| crystal | symmetry | system | theory | remark | result |
|---|---|---|---|---|---|
| Ge0.5Si0.5/Ge0.625Si0.375 heterostructure, pseudomorphic on GaAs(110) | - | - | ML-HSE06 + spin-orbit coupling | this method failed a lab check | hole barrier from the first layer into the second -0.07 eV |
| a-Se-Ge (7 at.% Ge, balance Se) | - | - | ML-r²SCAN+D3 | a learned potential made the glass | predicted gap without tail states 1.68 eV |
| orthorhombic gadolinium aluminate (100)/orthorhombic cadmium diphosphide (100) heterointerface | - | - | ML-r²SCAN+rVV10 with HSE06 band edges | 4f levels left out | valence offset (film less substrate) -2.86 eV |
| Ba3Ca2NpScSbO12 | P-1 | - | ML-PBE0 | - | static permittivity 19.4 |
| tantalum oxynitride (TaON) | #31 | - | ML-HSE | - | predicted band gap 2.75 eV |
| Lu3Mg3Fe6Sn7Ge9 | #74 | - | ML-r²SCAN | - | predicted band gap 0.00 eV |
| ScAg on β-Ga2O3(-201) | - | - | ML-r²SCAN | - | interface energy -5.02 J/m² |
| ZnGe2MoO8 | #3 | - | ML-r²SCAN | without LO-TO splitting | top optical phonon 870 cm-1 |
| hexagonal YCu5(0001) contact on orthorhombic beryllium silicon nitride (100) | - | - | ML-r²SCAN+rVV10 with HSE06 band edges | this method failed a lab check | electron barrier 3.55 eV |
| tetragonal niobium phosphide (001) deposited on hexagonal magnesium(0001) | - | - | ML-r²SCAN+rVV10 | this method failed a lab check | work of separation 2.68 J/m² |
| BaTiO3/La0.5Bi0.5InO3 on PbHf0.25Ti0.75O3(001) | - | - | an ML model of a dielectric-dependent hybrid + spin-orbit coupling | this method failed a lab check | electron barrier from the first layer into the second 1.43 eV |
| NaCu3O2 | #72 | - | ML-HSE | - | predicted band gap 2.27 eV |
| RePd3 | #59 | - | ML-r²SCAN | - | phonon-limited resistivity at 300 K 36.6 μΩ cm |
| CdSeO3(H2O) bilayer | - | - | ML-r²SCAN+rVV10 | this method failed a lab check | work of separation 0.256 J/m² |
| P63/mcm Nb5N6(0001) on P-3m1 CaZn2P2(0001) | - | - | ML-r²SCAN+rVV10 | this method failed a lab check | work of separation 1.66 J/m² |
| amorphous Sb50Ge17Zr33 | - | - | ML-r²SCAN+rVV10 | a learned potential made the glass | Young's modulus 65 GPa |
| a-Te-Si-Ge (13 at.% Si and 9 at.% Ge, balance Te) | - | - | an ML model of a learned potential | - | density 5.02 g/cm³ |
| β-Al0.5Ga1.5O3/β-Al1.5In0.5O3 on β-Al0.25Ga1.75O3(−201) | - | - | an ML model of a dielectric-dependent hybrid + spin-orbit coupling | this method failed a lab check | electron barrier from the first layer into the second 0.62 eV |
| manganese monosulfide (MnS) | #10 | temperature: 300 | ML-r²SCAN | - | mean lattice thermal conductivity with one isotope of each element at 300 K by the Boltzmann equation in r2SCAN 3.4 W/(m K) |
| Li2TlGaSe4 | I-4 | - | ML-r²SCAN+rVV10 | - | hole mass 0.87 m_e |
| aluminum fluoride (01−12) (rhombohedral trifluoride structure)/beryllium(0001) interface | - | - | ML-r²SCAN+rVV10 with HSE06 band edges | - | electron barrier 2.52 eV |
| Sm2Ni6Ge4Pt3 | Immm | - | ML-r²SCAN | - | bulk modulus 162 GPa |
| tetragonal magnesium silicon arsenide (100)/tetragonal barium calcium tungstate (001) heterointerface | - | - | ML-r²SCAN+rVV10 with HSE06 band edges | - | valence offset (film less substrate) 2.99 eV |
| YGa2/cadmium telluride (001) stack | - | - | ML-r²SCAN with HSE06 band edges | this method failed a lab check | electron barrier 0.25 eV |
| Al3Ag3Sb2Te6S3 | #2 | v_Te, in the growth that favours it most | ML-r²SCAN+rVV10 with HSE06 band edges | further charges may be stable | formation energy with Fermi level in mid gap 1.70 eV |
| Fm-3m Al(110) on F-43m TiNiSn(100) | - | - | ML-r²SCAN+rVV10 with HSE06 band edges | this method failed a lab check | electron barrier -0.01 eV |
| indium (In) | #191 | dilute solid solution of silicon | ML-r²SCAN | - | heat of solution from its element 1.12 eV |
| amorphous Si49Ti29Sr12La10 oxide | - | - | ML-r²SCAN with HSE06's shift | a learned potential made the glass; this method failed a lab check | predicted Tauc gap 4.56 eV |
| La3Mg2Pd3 | #193 | - | ML-GGA-PBEsol | - | phonon-limited resistivity at 300 K 102 μΩ cm |
| SnSbSe4 | #10 | - | ML-r²SCAN+rVV10 | - | shear modulus 16.5 GPa |
| Sr2Tm3Pd2 | #12 | (20-1) slab | ML-r²SCAN | - | work function 2.67 eV |
| IrGa/aluminum nitride (000-1) stack | - | - | ML-r²SCAN with HSE06 band edges | this method failed a lab check | electron barrier 2.89 eV |